{"compound": "Y16ScNbNiW7O52", "space_group": "P4", "method": "ML-r²SCAN", "hole mass [m_e]": 8.6}
{"compound": "CdInPS", "space_group": "I212121", "method": "ML-r2SCAN+rVV10", "mean electron mass [electron masses]": 0.114}
{"compound": "Ba2SrPuO6", "space_group": "P21/c", "method": "ML-r2SCAN+U", "remark": "without LO-TO splitting", "top optical phonon [cm⁻¹]": 687}
{"compound": "DyTmCSe", "space_group": "P63mc", "method": "ML-r²SCAN", "energy of formation [eV per atom]": -1.47}
{"compound": "Li2SiSeO2", "space_group": "C2/c", "method": "ML-r2SCAN and r2SCAN+rVV10", "static permittivity": 6.7}
{"compound": "C12H9ClN2S", "space_group": "P-1", "method": "ML-HSE", "estimated band gap [eV]": 3.51}
{"compound": "GaAs1−xPx (x = 0.5625)/Cd0.3125Mg0.6875S0.9375Se0.0625 heterojunction (substrate: Si0.5Ge0.5(110))", "method": "ML-HSE06 + SOC", "remark": "this method failed a lab check", "hole barrier from the first layer into the second [eV]": 1.79}
{"compound": "DyYO3", "space_group": "C2", "system": "temperature: 300", "method": "ML-r²SCAN", "mean lattice thermal conductivity with one isotope of each element at 300 K by the Boltzmann equation in r2SCAN [W/(m K)]": 10.5}
{"compound": "sodium oxide (111) (antifluorite structure) covered by gold(111)", "method": "ML-r2SCAN+rVV10 with HSE06 band edges", "electron barrier [eV]": 2.64}
{"compound": "Sc2Cr3Si4", "space_group": "P21/c", "system": "(010) surface", "method": "ML-BEEF-vdW, on RPBE's structures", "adsorption energy of N by BEEF-vdW [eV]": -1.49}
{"compound": "Co3As6Pd5Se7", "space_group": "P-6m2", "method": "ML-r2SCAN+rVV10", "energy of formation [eV per atom]": -0.32}
{"compound": "melt-quenched amorphous 72SiO2-28HfO2 (mol%)", "method": "ML-r2SCAN with HSE06's shift", "remark": "a learned potential made the glass; this method failed a lab check", "estimated Tauc gap [eV]": 6.30}